Rough figures, taken from calculations and perturbed at random.

For monolayer SnSe on Tl(10-10), approximate r2SCAN+rVV10 gives the energy per unit area to separate the interface into unrelaxed slabs as 0.18 J/m².
The approximate HSE06 hybrid DFT data give the transition level ε(3+/2+) measured from the VBM for nitrogen on the oxygen site adjacent to carbon on the oxygen site in m-zirconium(IV) oxide (remark: a level of C_O–N_O may be missing) as 2.66 eV.
[approximate r2SCAN+rVV10 with HSE06 band edges] The n-type SBH for an Ir₂P(100) contact to AlSb(100) (remark: this method failed a lab check: a barrier's change between two metals on one substrate) is about 1.0 eV.
Within approximate HSE06 hybrid DFT, the E_b (energy released on pairing) for neutral defects for niobium on the titanium site adjacent to magnesium on the titanium site in anatase (titanium(IV) oxide) comes to about 2.42 eV.
For a system consisting of Re(10-10) grown on TaC(100), the approximate r2SCAN+rVV10 work of separation W_sep is about 3.05 J/m².
Density functional theory with approximate r2SCAN meta-GGA puts the partitioning energy (bulk Al₀.₅Ga₀.₅As minus bulk GaAs) for oxygen occupying the arsenic site at the boundary between the Al₀.₅Ga₀.₅As layer and the underlying GaAs(001) (1.56×10¹⁴ per cm²) at about -1.1 eV.
The approximate r2SCAN+rVV10 with HSE06 band edges data give the valence-band offset (BiTeI minus LaOBr) for LaOBr on BiTeI (remark: this method failed a lab check: barrier for holes) as about 1.73 eV.
Approximate HSE06 hybrid DFT puts the metastable transition level ε(2+/1+) measured down from the CBM for silicon on the gallium site adjacent to oxygen on the phosphorus site in zinc-blende gallium monophosphide (F-43m) at 1.6 eV.
The value we adopt for the approximate dielectric-dependent hybrid with spin–orbit coupling valence-band offset (LaScO₃ minus PbSnO₃) of LaScO3/PbSnO3 on PrScO3(001) is -0.96 eV.
With the approximate HSE06 hybrid DFT functional, the transition level ε(1+/0) measured from the VBM for interstitial hydrogen adjacent to carbon on the oxygen site in alpha-quartz silicon(IV) oxide works out to 2.2 eV.
The segregation energy per point defect that approximate r2SCAN (VASP, on a learned potential's structure, cutoff ev: 450, mesh ang: 32) assigns to a Σ5(210) grain boundary in Ir with Si in hole 1 and B in hole 2, in a 2-fold cell is about -1.27 eV.
